Machine-learning estimates, not calculations

At the estimated r2SCAN+rVV10 level, Ge(111) (Fd-3m) grown on SrWO4(112) (I41/a) shows a work of separation (WoS) of 0.79 J m⁻². According to estimated r2SCAN+rVV10, Sn(100) on BN(110) (zinc blende structure) (remark: this method failed its lab check) has an interfacial cleavage energy of 0.54 J m⁻². According to estimated r2SCAN+rVV10, V2AlC(0001) (P63/mmc) grown on CdSe(111)A (F-43m) (remark: this method failed a lab check: work of separation) has a work of separation (WoS) of 2.53 J m⁻². At the estimated r2SCAN+rVV10 level, PtTe(0001) (R-3m) grown on CuAlSe2(101) (I-42d) (remark: this method failed a lab check: work of separation) shows a work of separation (WoS) of 0.41 J m⁻².